According to ML-r2SCAN+rVV10 with HSE06 band edges, LaRh (111) [Cmcm] on top of La3TaO7 (110) [Cmcm] (remark: this method failed a lab check) has a ΦBn of 1.16 eV.
At the ML-r2SCAN level, largely disordered RuSc on amorphous HfO2 with 2 O/nm² between them (remark: a learned potential made the glass) shows an unrelaxed work of separation of 4.45 J/m².
According to an ML model of the study of adsorption in HSE06+D4 (starting from r2SCAN's structures), Rh10Pt7Sn (10-14) in R32 has a hydrogen adsorption energy E_ads at the HSE06-D4 level of -0.90 eV.
At the ML-r2SCAN with HSE06 band edges level, an I dopant on an O site (I_O) in V3Tl5O12 in Ia-3d (under the most favorable growth conditions for the defect) (remark: further charges may be stable) shows a formation energy (EF = Eg/2) of 2.53 eV.
According to ML-r2SCAN, the Y3Au2/Ge (110) contact has an energy per unit interface area of -1.07 J/m².
At the ML-r2SCAN with hybrid band edges level, the a-Zr0.6Hf0.4O2–1L-WS2 interface (remark: a learned potential made the glass; this method failed a lab check) shows an electron injection barrier of 1.57 eV.
According to ML-r2SCAN+rVV10 with HSE06 band edges, Be vacancy in Ba2BeSb2 in Ibam (remark: further charges may be stable) has an acceptor ionization energy (-/0) of 0.02 eV.
At the ML-r2SCAN+rVV10 level, Cd3Sb2P4 in P-3m1 shows an E_form of 0.00 eV per atom.
According to ML-r2SCAN, PdNd2BaS5 in P4/mbm (remark: without LO-TO splitting) has a highest-frequency Γ mode without LO–TO splitting of 389 cm⁻¹.
At the ML-HSE06 + spin-orbit coupling level, In0.75Ga0.25As0.4375P0.5625/GaAs0.0625Sb0.9375 grown on GaSb(001) (remark: this method failed a lab check) shows a valence-band edge of In0.75Ga0.25As0.4375P0.5625 above that of GaAs0.0625Sb0.9375 of -0.56 eV.
According to ML-r2SCAN, the (10-16) surface of Zr4SeS7 in P3m1 has an E_surf of 0.40 J/m².
At the ML-r2SCAN level, Na5SbS4Br2 in Amm2 shows a high-frequency dielectric constant ε∞ (r2SCAN) of 3.42.